Machine-learning estimates, not calculations

Task: estimate the estimated r2SCAN result for interstitial Cl diffusion in Y2O3 (Ia-3) (bixbyite, charge -1).
Answer: activation energy for migration 1.54 eV